# Approximate values from a learned model for possibly hypothetical materials (not simulated directly)

Crystal	Space group	Method	Result
MoTc2	P-3m1	ML-r2SCAN+rVV10	compression modulus 314 GPa
ordered Ca15GeTe10Se1.5S4.5	Pm	ML-r2SCAN+rVV10	shear elastic modulus 29.5 GPa